At the ML-r2SCAN shifted to the HSE06 gap with spin–orbit coupling level, Li₄In₄AuI₁₀Br [R3m, No. 160] shows a refractive index at 589 nm (across c) of 2.56.

At the ML-r²SCAN level, NdIr₂Si₂ [I4/mmm, No. 139] shows an elastic constant (C44) of 114.6 GPa.

At the ML-r2SCAN+U level, Mn2SiO4 [Pnma] (at 300 K) shows a four phonon percent of heat carrying phonons scattering of 7.7.

At the ML-r²SCAN level, YbS₂ [P4/nmm, No. 129] shows a reflectance (550 nm) of 50.5 %.

At the ML-r²SCAN level, La₃PdZn [Fmmm, No. 69] shows a longitudinal sound speed of 3.04 km/s.

According to ML-r²SCAN, LaMgB₂Ga₂ [P3̄m1, No. 164] has a states at Fermi level with spin-orbit coupling of 0.314 per eV per atom.

At the ML-r²SCAN level, Y₃Mg₃LiAg₂ [P6̄2m, No. 189] shows a daylight through a 10 nm film of 33.6 %.

At the ML-r²SCAN level, MoOs2 [P63/mmc] shows a log moment slope with log volume of 7.35.

At the ML-r²SCAN level, Sc₇Al₄Fe₆Ru₆Pb₃ [Cm, No. 8] shows a highest plasma frequency of 2.43 eV.

At the ML-r2SCAN shifted to the HSE06 gap level, CrHgO₄ [P2₁, No. 4] shows a refractive index at 589 nm (along c) of 2.36.

At the ML-r2SCAN+rVV10 with HSE06 band edges level, the monoclinic BiVO₄ (010)/ScNbO₄ (010) heterojunction shows a conduction offset (film less substrate) of -1.34 eV.

At the ML-r2SCAN+rVV10 and r2SCAN level, La₃CuSnS₇ [P6₃, No. 173] shows an electron Frohlich coupling of 1.85.

At the ML-r2SCAN shifted to the HSE06 gap level, Na₂ZnSnO₄ [Pc, No. 7] shows a refractive index at long wavelengths of 1.73.

At the ML-r²SCAN level, LiSr3PaN4 [Pnna] (at 300 K) shows a lattice thermal diffusivity of 1.70 mm²/s.

According to ML-r²SCAN, La₅In₂Si₂ [Cmce, No. 64] has a reflectance (633 nm) of 51.2 %.

At the ML-r²SCAN level, AuInSe2 [P3m1] (at 300 K) shows a median speed (heat carriers) of 1.54 km/s.

At the ML-r²SCAN level, bismuth orthosilicate [P2₁, No. 4] shows a vibrational free energy (600 K) of -50 meV/atom.

At the ML-r2SCAN+rVV10 shifted to the HSE06 gap level, C4H6CdS3 [I-42d] shows a refractive index at 589 nm of 1.99.

At the ML-r²SCAN level, Y₃Sr₃CuSn₂ [P6̄2m, No. 189] shows an absorption of a small sphere in water (700 to 1350 nm) of 6.30 μm²/μm³.

According to ML-r²SCAN, zinc chromate [P2₁/c, No. 14] (at 300 K) has a median lifetime (heat carriers) of 4.3 ps.

At the ML-r²SCAN level, Mg₁₄Cu₃Po₈ [R3̄m, No. 166] shows a states at Fermi level with spin-orbit coupling of 0.183 per eV per atom.

According to ML-r²SCAN, Nb2O5 [Cmcm] (at 300 K) has a median lifetime (heat carriers) of 7.8 ps.

At the ML-r2SCAN shifted to the HSE06 gap level, KCd2Zn2As2N [R-3m] shows an onset of direct absorption at 1 per μm of 0.68 eV.

At the ML-r²SCAN level, Sc₄InCSb [Cmcm, No. 63] shows a rms Fermi velocity of 3.02 ×10⁵ m/s.